Estimated by a model fitted to DFT

We ran ML-r²SCAN+rVV10 on P-3m1 Ba3MgNb2O9(0001) on Fd-3m Mg2GeO4(111) and found that its ideal work of separation (W_sep) is 2.89 J/m².

When P21/m MoTe2(001) on R-3m MoB2(01-12) is calculated with ML-r²SCAN+rVV10, the ideal work of separation (W_sep) is 1.27 J/m².

We ran ML-r²SCAN+rVV10 on a rhombohedral Ti₂O₃(0001)/monoclinic NbAs₂(10-1) junction and found that its ideal work of separation (W_sep) is 1.91 J/m².

We ran ML-r²SCAN+rVV10 on a cubic LaSn₃(110)/trigonal La₂O₃(0001) junction (remark: this method failed a lab check: work of separation) and found that its ideal work of separation (W_sep) is 1 J/m².

We ran ML-r²SCAN+rVV10 on an orthorhombic CaAg(001)/C40 NbGe₂(10-10) junction and found that its ideal work of separation (W_sep) is 1.85 J/m².

We ran ML-r²SCAN+rVV10 on a cubic V₃Si(100)/CsCl-type NdCd(100) junction and found that its ideal work of separation (W_sep) is 3.02 J/m².

When an α-Al(110)/tetragonal Y₂BiO₂(101) junction is calculated with ML-r²SCAN+rVV10, the ideal work of separation (W_sep) is 1.22 J/m².

When I4/m Nb5Te4(100) on P2/c InNbO4(110) is calculated with ML-r²SCAN+rVV10 (remark: this method failed a lab check: work of separation), the ideal work of separation (W_sep) is 0.88 J/m².

When P4/mmm K2PtCl4(001) on Aea2 Si2CN4(100) is calculated with ML-r²SCAN+rVV10, the ideal work of separation (W_sep) is 0.25 J/m².

We ran ML-r²SCAN+rVV10 on Fm-3m Co(100) on R-3m Sr2NI(10-14) (remark: this method failed a lab check: work of separation) and found that its ideal work of separation (W_sep) is 0.81 J/m².

We ran ML-r²SCAN+rVV10 on a tetragonal YSi₂(001)/orthorhombic Ag₃Sn(100) junction and found that its ideal work of separation (W_sep) is 1.57 J/m².

We ran ML-r²SCAN+rVV10 on a cubic NbN(100)/cubic PbS(111) junction (remark: this method failed a lab check: work of separation) and found that its ideal work of separation (W_sep) is 0.6 J/m².

We ran ML-r²SCAN+rVV10 on an orthorhombic GeAsSe(001)/λ-NdBO₃(101) junction and found that its ideal work of separation (W_sep) is 0.35 J/m².

When Cmcm VB(010) on Pmn21 Cu2CdSiS4(010) is calculated with ML-r²SCAN+rVV10 (remark: this method failed a lab check: work of separation), the ideal work of separation (W_sep) is 2.22 J/m².

We ran ML-r²SCAN+rVV10 on BeO(10−10) (wurtzite type) covered by AgMg(110) (remark: this method failed a lab check: a work of adhesion's change between two substrates) and found that its separation work is 0.95 J/m².

We ran ML-r²SCAN+rVV10 on Pm-3m Sr3SnO(100) on P-62m TaN(10-11) and found that its ideal work of separation (W_sep) is 2.03 J/m².

We ran ML-r²SCAN+rVV10 on a cubic SrS(100)/cubic C(110) junction and found that its ideal work of separation (W_sep) is 0.53 J/m².

When P63/mmc Hf2S(0001) on F-43m CuI(100) is calculated with ML-r²SCAN+rVV10 (remark: this method failed a lab check: work of separation), the ideal work of separation (W_sep) is 2.09 J/m².

When AgMg(110) on TiAl-ended Ti3AlC(111) (antiperovskite structure) is calculated with ML-r²SCAN+rVV10 (remark: this method has passed no lab check, and failed one on pairs that react), the separation work is 2.67 J/m².

We ran ML-r²SCAN+rVV10 on a trigonal Ti₃O(10-11)/fcc Cu(111) junction and found that its ideal work of separation (W_sep) is 3.5 J/m².

When a fcc Pd(111)/zinc-blende BeTe(100) junction is calculated with ML-r²SCAN+rVV10 (remark: this method failed a lab check: work of separation), the ideal work of separation (W_sep) is 2.09 J/m².

We ran ML-r²SCAN+rVV10 on a tetragonal TaTe₄(110)/cubic CdF₂(111) junction (remark: this method failed a lab check: work of separation) and found that its ideal work of separation (W_sep) is 0.31 J/m².

When P-62m TaN(10-11) on P63/mmc ZrNi3(10-10) is calculated with ML-r²SCAN+rVV10, the ideal work of separation (W_sep) is 3.67 J/m².

When a rhombohedral RbLuO₂(0001)/tetragonal KN₃(100) junction is calculated with ML-r²SCAN+rVV10, the ideal work of separation (W_sep) is 0.31 J/m².